Approximate values from a learned model for known or invented materials:

ML-r2SCAN+rVV10 run on La2GeSe in R-3m, rhombohedral, neutral missing Se atom, Se-rich finished: energy of formation = 5.10 eV
ML-r2SCAN+U run on Co2K3F9 in P42/m, tetragonal, at 300 K finished: phonon thermal conductivity of the isotopically pure crystal = 0.98 W m-1 K-1